Fm-3m HoS(100) on I4/m Ga2Te5(101) by ML-r2SCAN+rVV10 with HSE06 band edges (remark: this method failed a lab check; 4f levels left out) -> Φ_Bn 0.44 eV
non-crystalline As₁₂Ga₆Ge₆Se₇₆ by an ML model of a learned potential -> volumetric mass density 4.19 g/cm³
C₂MgTiN (P4/mmm) by ML-r2SCAN -> plasma frequency 4.45 eV
barium manganese trioxide (Aem2), (010) slab by ML-r2SCAN -> surface formation energy 0.85 J m-2
NOGaH₄ (Pnma) by ML-r2SCAN+rVV10 -> formation enthalpy -0.74 eV per atom
amorphous Ge67In25Hf8 oxide by ML-r2SCAN (remark: a learned potential made the glass) -> low-frequency dielectric constant 10.2
Zn₇Ga₄Sc₃ (C2/m), single Zn ↔ Ga site swap, charge: 0 by ML-r2SCAN -> antisite pair formation energy (nearby sites) 0.05 eV
TaC(100)/monolayer WSe₂ junction by ML-r2SCAN+rVV10 -> W_ad (unrelaxed) 0.60 J m-2
Zn₄Mg₈Ca (I4/mmm), (111) slab by ML-r2SCAN -> surface formation energy 0.86 J m-2
GaAs–In₀.₃₁₂₅Al₀.₅Ga₀.₁₈₇₅As₀.₆₂₅P₀.₃₇₅ heterointerface, coherently strained to (001)-oriented AlAs₀.₈₁₂₅P₀.₁₈₇₅ by ML-HSE06 + spin-orbit coupling (remark: this method failed a lab check) -> hole barrier from GaAs into In₀.₃₁₂₅Al₀.₅Ga₀.₁₈₇₅As₀.₆₂₅P₀.₃₇₅ 0.37 eV
ScGe2 (Cmcm), Ge and Sc on each other's sites, charge: 0 by ML-r2SCAN -> antisite pair formation energy (nearby sites) 2.79 eV
PtMg₂Sc₂ (I4/mmm) by ML-HSE06 -> estimated electronic band gap 0.00 eV